formula, symmetry, case, functional, remark, result
Tl4Sn3S6O3, P1, "Cl at the O position (Cl_O), in the growth that favours it most", ML-r2SCAN+rVV10 with HSE06 band edges, further charges may be stable, defect formation energy with E_F halfway between the VBM and CBM 1.00 eV
CuInS2, P-4m2, "Sn at the In position (Sn_In), in the growth that favours it most", ML-r2SCAN with HSE06 band edges, further charges may be stable, defect formation energy with E_F halfway between the VBM and CBM 0.26 eV
ZnIn2SnP4, I-42m, Bi at the Sn position (Bi_Sn), "an ML model of the study of a defect (r2SCAN, against HSE06's band edges)", further charges may be stable, mid-gap defect formation energy in the most favourable chemical-potential limit 1.49 eV
Li2Sn2Te3, P-3m1, "Sn vacancy (V_Sn), in the growth that favours it most", ML-r2SCAN+rVV10 with HSE06 band edges, further charges may be stable, defect formation energy with E_F halfway between the VBM and CBM -0.63 eV